Surrogate-model predictions for known or invented materials

ML-r²SCAN run on AuInO₂ (space group P6₃/mmc), (112̄1) surface plane finished: meta-GGA (r2SCAN) adsorption energy for *S = 0.19 eV
ML-RPBE run on Ta3Ni7Te2 (space group P-4m2), (201) surface finished: Ead of H using RPBE = -0.44 eV
ML-RPBE run on TiRuO₄ (space group I4₁md), (100) surface plane finished: Ead of N using RPBE = 1.54 eV
ML-r²SCAN run on CdMoTe₂ (space group C2/m), (312̄) surface plane finished: meta-GGA (r2SCAN) adsorption energy for *H = 0.22 eV
ML-RPBE run on Y₃BiS₂ (space group Immm), (010) surface plane finished: RPBE-calculated adsorption energy E_ads for CO = -0.57 eV
an ML model of the study of adsorption in HSE06+D4 (starting from r²SCAN's structures) run on BaRh₂As₂ (space group P2₁/m), (100) surface plane finished: HSE06-D4 adsorption energy of OH = -0.88 eV
an ML model of the study of adsorption in HSE06 (starting from r²SCAN's structures) run on Ti₄GaB₂ (space group Cmcm), (021) surface plane finished: E_ads of NH₃ (HSE06) = -1.42 eV
ML-RPBE run on Co₁₃Pt₂ (space group P1̄), (011̄) surface plane finished: Ead of O using RPBE = -0.04 eV
ML-RPBE run on LiGdCuTe4 (space group Pmm2), (100) surface finished: Ead of O using RPBE = 0.34 eV
ML-r²SCAN run on CsCr₅S₈ (space group C2/m), (112) surface plane finished: adsorption energy of CO calculated with the r²SCAN functional = -0.98 eV
an ML model of the study of adsorption in HSE06+D4 (starting from r²SCAN's structures) run on yttrium monotelluride (YTe) (space group Fm3̄m), (100) surface plane finished: hydrogen adsorption energy E_ads at the HSE06-D4 level = -0.04 eV
ML-RPBE run on ZnC (space group P3̄m1), (0001) surface plane finished: RPBE-calculated adsorption energy E_ads for OH = -0.06 eV
an ML model of the study of adsorption in HSE06+D4 (starting from r²SCAN's structures) run on Ra₂Ga₃Sn₆Ge₄ (space group Fm3̄m), (111) surface plane finished: hydrogen adsorption energy E_ads at the HSE06-D4 level = -0.34 eV
ML-r²SCAN run on HoScRe₃Os (space group P6₃mc), (213̄0) surface plane finished: adsorption energy of NH₃ calculated with the r²SCAN functional = -1.38 eV
ML-RPBE run on Zr9Fe4Al (space group P63/mmc), (0001) surface finished: Ead of O using RPBE = -2.87 eV
ML-r²SCAN run on V₃W₅Cu₂ (space group P2₁/m), (101̄) surface plane finished: meta-GGA (r2SCAN) adsorption energy for *H = -0.99 eV
ML-r²SCAN run on SrRuO3 (space group P63/mmc), (10-10) surface finished: meta-GGA (r2SCAN) adsorption energy for *C = 2.91 eV
ML-r²SCAN run on WPd3 (space group Pmmn), (001) surface finished: adsorption energy of H₂O calculated with the r²SCAN functional = -0.49 eV
an ML model of the study of adsorption in HSE06+D4 (starting from r²SCAN's structures) run on SnRu₂B₂ (space group I4/mmm), (100) surface plane finished: hydrogen adsorption energy E_ads at the HSE06-D4 level = -0.65 eV
ML-r²SCAN run on CsLi₂As (space group I4₁/amd), (001) surface plane finished: meta-GGA (r2SCAN) adsorption energy for *Cl = -1.84 eV
an ML model of the study of adsorption in HSE06+D4 (starting from r²SCAN's structures) run on Fe₅Co₇ (space group C2/m), (312) surface plane finished: sulfur adsorption energy E_ads at the HSE06-D4 level = -2.40 eV
ML-r²SCAN run on AcCu₇W₈O₃₂ (space group C2), (001) surface plane finished: meta-GGA (r2SCAN) adsorption energy for *F = 0.70 eV
an ML model of the study of adsorption in HSE06 (starting from r²SCAN's structures) run on SrCuAs₂ (space group P4/nmm), (102) surface plane finished: E_ads of CO (HSE06) = -0.55 eV
ML-r²SCAN run on Hf₃Pd₂Pt (space group P2₁/m), (102̄) surface plane finished: meta-GGA (r2SCAN) adsorption energy for *S = -3.20 eV
ML-RPBE run on Ca2Zn6In (space group P-3m1), (0001) surface finished: RPBE-calculated adsorption energy E_ads for CO = -0.45 eV
ML-RPBE run on HfNb₂As (space group Cmcm), (110) surface plane finished: RPBE-calculated adsorption energy E_ads for CO = -2.12 eV
an ML model of the study of adsorption in HSE06 (starting from r²SCAN's structures) run on Cr₂Ir₃B (space group P4/nmm), (112) surface plane finished: E_ads of H₂O (HSE06) = -0.80 eV
an ML model of the study of adsorption in HSE06 (starting from r²SCAN+rVV10's structures) run on K₂V₂NiSe (space group C2/m), (131) surface plane finished: ΔE_S* (HSE06) = -2.06 eV
ML-RPBE run on Y₂₇SiB₅₃ (space group P6̄m2), (101̄2) surface plane finished: Ead of H using RPBE = -1.05 eV
ML-RPBE run on Hf₈OC₃N₄ (space group R3̄m), (0001) surface plane finished: Ead of H using RPBE = -1.02 eV
ML-r²SCAN run on HfFeAl (space group P6̄2m), (101̄1) surface plane finished: meta-GGA (r2SCAN) adsorption energy for *O = -2.82 eV
ML-RPBE run on Ca5Al3Ni6Mo4 (space group P2/m), (10-4) surface finished: RPBE-calculated adsorption energy E_ads for CO = -1.93 eV